These calculated values have been blurred a little, so none is exact

With approximate hybrid DFT (HSE06), we obtain for a silicon vacancy next to a phosphorus-on-silicon substitution in 4H-SiC [P63mc] (remark: P_Si–v_Si can rearrange into a lower defect; v_Si can rearrange into a lower defect) an E_bind for P_Si⁺ + V_Si²⁻ -> (P_Si-V_Si)⁻ (positive if bound) of 1.39 eV.
With approximate hybrid DFT (HSE06), we obtain for a silicon-on-hafnium substitution next to a scandium-on-hafnium substitution in baddeleyite-type HfO2 an E_bind for Sc_Hf⁻ + Si_Hf⁻ -> (Sc_Hf-Si_Hf)²⁻ (positive if bound) of 0.36 eV.
Calculations on Al on Si's site next to B on Si's site in alpha-quartz SiO2 [P3221] with approximate hybrid DFT (HSE06) yield an E_bind for Al_Si⁻ + B_Si⁻ -> (Al_Si-B_Si)²⁻ (positive if bound) of -1.31 eV.
Calculations on B on N's site next to Si on B's site in h-BN [P63/mmc] with approximate hybrid DFT (HSE06) yield an E_bind for neutral pair from neutral constituents (positive if bound) of 1.8 eV.
Calculations on a sulfur-on-oxygen substitution next to a lithium-on-gallium substitution in beta-Ga2O3 with approximate hybrid DFT (HSE06) yield an E_bind for neutral pair from neutral constituents (positive if bound) of 3.2 eV.
Calculations on a zinc-on-indium substitution next to a tungsten-on-indium substitution in bixbyite In2O3 with approximate hybrid DFT (HSE06) yield an E_bind for W_In³⁺ + Zn_In⁻ -> (W_In-Zn_In)²⁺ (positive if bound) of 1.2 eV.
Calculations on an interstitial hydrogen atom next to substitutional nitrogen in diamond cubic Si [Fd-3m] with approximate hybrid DFT (HSE06) yield an E_bind for N_Si⁻ + H_i⁺ -> (N_Si-H_i)⁰ (positive if bound) of 2.43 eV.
Calculations on a zinc interstitial next to a nitrogen-on-oxygen substitution in wurtzite ZnO [P63mc] with approximate hybrid DFT (HSE06) yield an E_bind for neutral pair from neutral constituents (positive if bound) of 2.83 eV.
Calculations on C on O's site next to a vacancy of O in HfZrO4 [Pc] (an ordered alloy) with approximate hybrid DFT (HSE06) yield an E_bind for neutral pair from neutral constituents (positive if bound) of 2.86 eV.